Estimates, from a fitted model

For each compound: ML-estimated band-gap energy [eV]; ML-estimated Debye temperature [K]; ML-estimated bulk modulus [GPa]
Cu2O0.52N0.48 | 1.74 236 110
EuBiMo2S9 | 1.25 216 34
Ga1.9Sn0.1O3 | 4.92 543 180
B4H19Cs19Hg7N4Se19 | 2.23 123 15
Ta0.75Nb1.25Sn2O7 | 2.44 354 90
Ga3Ge7Rb3S20 | 3.22 244 26
Be2SiSe4 | 3.07 331 65
Li0.9Zn0.06Ge1.94Ga0.1N3 | 3.73 626 140
BaEr6Ge7O24 | 5.22 409 130
Si1.2Ge0.8CS | 2.08 432 63
Cd3AgAsS6 | 2.08 210 43
Li0.95Zn0.1Ge1.9Ga0.05N3 | 3.75 628 140
Nb1.7Ta0.3PdS6 | 0.82 259 48
Zn0.7S0.81Al0.19P0.3 | 2.64 340 64
P2BaO4 | 5.74 288 34
cadmium mercury selenide Cd0.69Hg0.31Se | 0.92 167 52